Machine-learning estimates, not calculations

Hf₂Ge(101)/ScTe(101̄0) interface by ML-predicted r2SCAN+rVV10 => ideal work of separation 1 J/m²
CoSi(100)/Mo(110) interface by ML-predicted r2SCAN+rVV10 => ideal work of separation 4.5 J/m²
V₂GaC(0001)/TiSi₂(010) (Cmcm) interface by ML-predicted r2SCAN+rVV10 => ideal work of separation 5 J/m²
Ni₃S₂(101̄1)/Cu₂CdGeSe₄(001) interface by ML-predicted r2SCAN+rVV10 (remark: this method failed a lab check: work of separation) => ideal work of separation 1 J/m²
LaSb(100)/TiRu(100) interface by ML-predicted r2SCAN+rVV10 => ideal work of separation 2.6 J/m²
TiB₂(101̄2)/Nb₆C₅(021) interface by ML-predicted r2SCAN+rVV10 => ideal work of separation 3.7 J/m²
YCuS₂(100)/cubic C(111) interface by ML-predicted r2SCAN+rVV10 => ideal work of separation 2 J/m²
Cmcm HfTe5(010) on P63/mmc ScTe(10-10) by ML-predicted r2SCAN+rVV10 => ideal work of separation 0.5 J/m²